B1 MgO (100) deposited on orthorhombic BeSiN2 (010)
functional: ML-r²SCAN+rVV10
remark: this method failed a lab check
interface separation energy: 1.69 J m-2

Pm-3m LaPd3(100) on Pm-3m KMnF3(100)
functional: ML-r²SCAN+rVV10
remark: this method failed a lab check
interface separation energy: 1.45 J m-2

cubic ZnS (110) deposited on cubic YMg (110)
functional: ML-r²SCAN+rVV10
remark: this method failed a lab check
interface separation energy: 2.17 J m-2

R-3m Sb(0001) on P63/mmc V2AlC(0001)
functional: ML-r²SCAN+rVV10
remark: this method failed a lab check
interface separation energy: 2.25 J m-2

Pm-3m Ba3SnO(110) on Pm-3m TiTc(110)
functional: ML-r²SCAN+rVV10
remark: this method failed a lab check
interface separation energy: 1.25 J m-2

Fm-3m SrF2(111) on Fm-3m Rb2Se(110), fit 2
functional: ML-r²SCAN+rVV10
remark: this method failed a lab check
interface separation energy: 0.37 J m-2

tetragonal YSi2 (001) deposited on rhombohedral ZrCl2 (0001), coincidence cell 2
functional: ML-r²SCAN+rVV10
remark: this method failed a lab check
interface separation energy: 0.27 J m-2

cubic VN (100) deposited on trigonal CaMg2Bi2 (0001), coincidence cell 2
functional: ML-r²SCAN+rVV10
remark: this method failed a lab check
interface separation energy: 0.85 J m-2